Machine-learning estimates, not calculations

Compound & Functional & Remark & Work of separation [J/m²] \\
\hline
Nd(0001)/Cu$_3$Sn(001) interface & surrogate r²SCAN+rVV10 & - & 2.34 \\
Ir(110)/MoO$_3$(100) interface & surrogate r²SCAN+rVV10 & this method failed a lab check: work of separation & 1.7 \\
Pnma TiSi(001) on P4/mmm TiAl(101) & surrogate r²SCAN+rVV10 & - & 3.08 \\
Ni$_3$C(11$\bar{2}$3)/Tc(0001) interface & surrogate r²SCAN+rVV10 & - & 4.82 \\
In(001)/TbNiSb(110) interface & surrogate r²SCAN+rVV10 & this method failed a lab check: work of separation & 1.41 \\
Sr$_3$P$_2$O$_8$(01$\bar{1}$2)/CaPtO$_3$(110) interface & surrogate r²SCAN+rVV10 & - & 1.63 \\
Cu$_3$Sn(001)/LiPd(10$\bar{1}$0) interface & surrogate r²SCAN+rVV10 & - & 2.95 \\
R-3m AgScO2(01-12) on Fm-3m RbCl(100) & surrogate r²SCAN+rVV10 & - & 0.46 \\